These calculated values have been blurred a little, so none is exact

o-HfO2 (space group #29), Ta_Hf–Si_Hf by approximate HSE (remark: some electrons of Si_Hf–Ta_Hf(-4) may be the host's own; the host may rearrange around Si_Hf–Ta_Hf(-4)) → transition level above valence band (-2/-4) 5.56 eV
alpha-Al2O3 (space group #167), Y_Al–C_Al by approximate HSE → binding energy (positive if they attract) (C_Al(0) + Y_Al(0) → C_Al–Y_Al(0)) 0.45 eV